Estimates from a network trained on simulations for known or invented materials:

Calculations on Ba-doped Ag at 650 K with ML-r2SCAN meta-GGA yield a free energy of grain boundary segregation of -1.34 eV. With ML-r2SCAN meta-GGA, we obtain for Bi-doped Cu at 500 K a free energy of grain boundary segregation of -1.04 eV.